formula  symmetry  system  functional  remark  result
Au2CaSn  P6_3/mmc  Au/Ca site exchange, charge: 0  ML-r2SCAN meta-GGA  -  total energy change on exchanging the positions of two nearby atoms 1.92 eV
KNaO5PrTa  P4/nmm  -  ML-r2SCAN meta-GGA  4f levels left out  estimated energy gap 4.09 eV
I4/mmm Bi2O2Se(103) on I4/mmm Ba3In2O6(001), fit 2  -  -  ML-r2SCAN+rVV10 with HSE06 band edges  -  valence band offset ΔEv (positive if lower in Ba3In2O6) 1.08 eV
CeCuSTe  P2_1/c  -  ML-r2SCAN meta-GGA  -  bulk modulus B 62 GPa
TiO2 (100) (P4_2/mnm) on rhombohedral B (11-20)  -  -  ML-r2SCAN+rVV10 with HSE06 band edges  -  valence band offset ΔEv (positive if lower in B) -3.37 eV
CaGe2Ir2  I4/mmm  -  ML-r2SCAN meta-GGA  -  modulus of rigidity 76 GPa
AuCa2In2PtSc2  P3m1  -  ML-r2SCAN meta-GGA  -  ħω_p 2.92 eV
β-Ga2O3 (001)/Mg2La interface  -  -  ML-r2SCAN meta-GGA  -  interface energy per unit area -5.18 J m-2
Al3MgO8Ta(10-14)  R-3m  -  ML-r2SCAN meta-GGA  -  specific surface energy 1.13 J m-2
Fe4O7Sr  P6_3/m  -  ML-r2SCAN+U  -  heat of formation -1.98 eV atom⁻¹
Cr6Ge2NiO36Sr18  Fmmm  -  ML-r2SCAN meta-GGA  -  optical permittivity ε_opt 5.35
S4Tl2UZn  P4/mmm  -  ML-HSE06 hybrid DFT  -  estimated energy gap 1.71 eV
a-Si15.8Al13.1La10.7O46.5N13.9  -  -  ML-HSE06 hybrid DFT  a learned potential made the glass  estimated band gap including tail states 4.33 eV
Al0.4375In0.5625As/Cd0.875Hg0.125S interface, strained to InP (001)  -  -  ML-HSE06 with spin–orbit coupling  this method failed a lab check  conduction band offset ΔEc (positive if lower in In0.5625Al0.4375As) -0.53 eV
Li7TaO6  R3  Er on Li's site  ML-r2SCAN with HSE06 band edges  further charges may be stable; 4f levels left out  transition level ε(1+/0) measured from the VBM 5.24 eV
Mg6Mn4O15V3  I4_1/amd  at 300 K  ML-r2SCAN+U  -  isotopically pure lattice thermal conductivity 13.6 W m⁻¹ K⁻¹